# Values estimated by a neural network for known or invented materials (not calculations)

[ML-HSE06 on a learned potential's paths] ordered In0.5Ga0.5P [P-4m2, No. 115], Ga diffusing interstitially, ion charge: 3, path: the easiest: migration barrier = 1.13 eV
[ML-r2SCAN on a learned potential's paths] Ta6Nb5Ir [Immm, No. 71], Ta vacancy migration, path: the easiest: migration barrier = 1.30 eV
[ML-HSE06 on a learned potential's paths] Al6TeO12 [R-3, No. 148], Al vacancy migration, ion charge: 3, path: the easiest: migration barrier = 2.30 eV
[ML-r2SCAN+rVV10 on a learned potential's paths] TlIn5S6 [P2_1/m, No. 11], S diffusing interstitially, path: the easiest: migration barrier = 1.38 eV
[ML-r2SCAN on a learned potential's paths] Cu3TaTeS3 [R3m, No. 160], Cu vacancy migration, ion charge: 1, path: the easiest: migration barrier = 0.98 eV
[ML-r2SCAN on a learned potential's paths] Ga2MnAl [I4mm, No. 107], Ga diffusing interstitially, path: the easiest: migration barrier = 0.30 eV
[ML-r2SCAN on a learned potential's paths] SrCdSi2P4 [I-4, No. 82], Si vacancy migration, ion charge: 2, path: the easiest: migration barrier = 1.09 eV
[ML-r2SCAN on a learned potential's paths] ScAs5 [P-3m1, No. 164], Sc vacancy migration, ion charge: 3, path: the easiest: migration barrier = 1.95 eV